# Surrogate-model predictions

compound & functional & remark & n-SBH [eV] \\
\hline
Im-3m Na(110) on F-43m BP(110) & ML-r²SCAN+rVV10 with HSE06 band edges & this method failed a lab check & 1.1 \\
orthorhombic ZrSi (010)/TiO₂ (101) (I4₁/amd) & ML-r²SCAN+rVV10 with HSE06 band edges & this method failed a lab check & 0.2 \\